These calculated values have been blurred a little, so none is exact

| compound | system | functional | remark | binding energy of the complex formed via N_O(+3) + Ti_Hf(0) → N_O–Ti_Hf(+3) [eV] |
|---|---|---|---|---|
| monoclinic HfO2 | Ti occupying one Hf site in the first coordination shell of the N-on-O substitution | approximate HSE06 | the host may rearrange around N_O(+3) | 1.07 |